ML estimates for real and hypothetical materials:

With ML-r2SCAN meta-GGA, we obtain for KGdI4 (space group P2/m) an estimated band gap of 2.5 eV.
With ML-r2SCAN meta-GGA, we obtain for intermetallic Ca2LaAg6 (space group No. 191) an estimated band gap of 0.0 eV.
With ML-r2SCAN meta-GGA, we obtain for Pa2Fe2In (space group P4/mbm) an estimated band gap of 0.0 eV.
Calculations on Li5Ca3PuNp2N7 (space group No. 12) with ML-r2SCAN meta-GGA yield an estimated band gap of 0.0 eV.